Surrogate-model predictions

{"compound": "cubic CrN(100)/tetragonal BaCu2O2(001) interface", "method": "ML-predicted r2SCAN+rVV10", "work of separation [J m-2]": 1.4}